Values estimated by a neural network (not first-principles results).

- Mn4Fe2Ga3 (P-3m1): ML-r²SCAN Drude plasma frequency 5.0 eV
- SrHf4S8 (R-3m): ML-r²SCAN Drude plasma frequency 3.0 eV
- Eu3YSr2 (P-3, no. 147): ML-r²SCAN Drude plasma frequency 1.3 eV
- Ba3LaIr2O9 (P4_2/nnm, no. 134): ML-r²SCAN Drude plasma frequency 1.2 eV
- MgHfTiRu3 (P3m1, no. 156): ML-r²SCAN Drude plasma frequency 5.0 eV
- Sr3La2P4Pd3Rh4 (P-4m2, no. 115): ML-r²SCAN Drude plasma frequency 2.7 eV
- Ti2W3Co (R-3m, no. 166): ML-r²SCAN Drude plasma frequency 3.6 eV
- BaY3Ge3W6 (Imm2): ML-r²SCAN Drude plasma frequency 2.7 eV
- Sr2MgAg13 (P63/m): ML-r²SCAN Drude plasma frequency 5.1 eV
- Th2Mg2TaNi18 (Pm, no. 6): ML-r²SCAN Drude plasma frequency 2.3 eV
- Ta2RhSi2 (Pca2_1, no. 29): ML-r²SCAN Drude plasma frequency 2.5 eV
- PdAg14Au (P6_3/mmc, no. 194): ML-r²SCAN Drude plasma frequency 7.1 eV
- BaLa2YIr12 (P4/mmm, no. 123): ML-r²SCAN Drude plasma frequency 3.9 eV
- Er2CuGe6 (Amm2, no. 38): ML-r²SCAN, from the Fermi surface average plasma frequency 4.2 eV
- PtAu2Ga6 (Immm): ML-r²SCAN Drude plasma frequency 7.4 eV
- HfZr3Ru4 (R-3m, no. 166): ML-r²SCAN Drude plasma frequency 4.5 eV
- Co3Ni2Pd2 (C2/m, no. 12): ML-r²SCAN Drude plasma frequency 5.6 eV
- Nd7AuS5 (I41/amd): ML-r²SCAN Drude plasma frequency 2.6 eV
- La14CoNi6SnRu3 (Im-3, no. 204): ML-r²SCAN Drude plasma frequency 2.1 eV
- SrYPt10 (Pmmm, no. 47): ML-r²SCAN Drude plasma frequency 4.9 eV
- Ba3Ga4SiNi6 (P6): ML-r²SCAN Drude plasma frequency 2.8 eV
- Mn4Co3Rh (Fmmm, no. 69): ML-r²SCAN Drude plasma frequency 3.4 eV
- MgRu2Ga3 (Cmmm, no. 65): ML-r²SCAN Drude plasma frequency 4.6 eV
- Pd2Sn3Si2 (C2/m): ML-r²SCAN Drude plasma frequency 5.0 eV
- Li3Mo13 (Pm-3m, no. 221): ML-r²SCAN Drude plasma frequency 4.8 eV
- Ca4Ga7NiMoIr (I-42m): ML-r²SCAN Drude plasma frequency 2.6 eV
- Ti9InAl2 (P-6m2, no. 187): ML-r²SCAN Drude plasma frequency 2.0 eV
- RhPd5Al6 (Immm, no. 71): ML-r²SCAN Drude plasma frequency 6.7 eV
- La4Hf3Co2 (C2/m, no. 12): ML-r²SCAN Drude plasma frequency 2.4 eV
- HfTmIn (Fmm2): ML-r²SCAN Drude plasma frequency 3.2 eV
- Pu4CrSi3W3Au (R-3m): ML-r²SCAN Drude plasma frequency 1.6 eV
- LaPtGe3 (I4mm): ML-r²SCAN Drude plasma frequency 4.4 eV